Estimated by a model fitted to DFT

With ML-predicted r2SCAN+rVV10, we obtain for a film of Pt₃Ge₂(100) [Pnma] on NiSi₂(111) [Fm3̄m] a work of separation W_sep of 3.28 J m-2.
With ML-predicted r2SCAN+rVV10, we obtain for a film of PrH₂(111) [Fm3̄m] on NdCd(111) [Pm3̄m] a work of separation W_sep of 1.55 J m-2.
With ML-predicted r2SCAN+rVV10, we obtain for a film of LuIr₂(100) [Fd3̄m] on NdPt₂(110) [Fd3̄m] a work of separation W_sep of 3.82 J m-2.
With ML-predicted r2SCAN+rVV10, we obtain for a film of YB₂(101̄1) [P6/mmm] on ZrO₂(001) [P4₂/nmc] (remark: this method failed a lab check: work of separation) a work of separation W_sep of 1.66 J m-2.
Calculations on a film of GdScO₃(110) [Pnma] on MgSiN₂(010) [Pna2₁] with ML-predicted r2SCAN+rVV10 yield a work of separation W_sep of 2.15 J m-2.
Calculations on a film of NbGa₃(001) [I4/mmm] on ZrW₂(100) [Fd3̄m] with ML-predicted r2SCAN+rVV10 yield a work of separation W_sep of 4.55 J m-2.
Calculations on Ce(001) on SrMoO4(001) (scheelite structure) with ML-predicted r2SCAN+rVV10 (remark: this method failed a lab check: a work of adhesion's change between two substrates) yield a work of separation W_sep of 1.39 J m-2.
With ML-predicted r2SCAN+rVV10, we obtain for a film of AlP(110) [F4̄3m] on KZnF₃(100) [Pm3̄m] a work of separation W_sep of 1.62 J m-2.
With ML-predicted r2SCAN+rVV10, we obtain for a film of BaPdS₂(010) [Cmcm] on SrGa₂Te₄(010) [Cccm] a work of separation W_sep of 0.71 J m-2.
Calculations on a film of NdPdBi(110) [F4̄3m] on Sb₂Se₃(100) [Pnma] with ML-predicted r2SCAN+rVV10 yield a work of separation W_sep of 0.96 J m-2.
With ML-predicted r2SCAN+rVV10, we obtain for a film of Nb₃Au(111) [Pm3̄n] on Ag(111) [Fm3̄m] a work of separation W_sep of 2.62 J m-2.
Calculations on a film of ZrSi(010) [Cmcm] on SrZnF₄(001) [I4₁/a] with ML-predicted r2SCAN+rVV10 (remark: this method failed a lab check: work of separation) yield a work of separation W_sep of 1.11 J m-2.